Surrogate-model predictions

When the Ti_Sn–V_Sn pair in rutile stannic oxide (P4_2/mnm) is calculated with ML-HSE06, the binding energy (positive if they attract) (Fermi level at the conduction band's bottom) is 0.93 eV.

When the As_N–K_Si pair in sinoite (disilicon dinitride oxide) is calculated with ML-estimated HSE06 (remark: shallow levels aren't counted), the transition level above valence band (-1/-2) is 3.38 eV.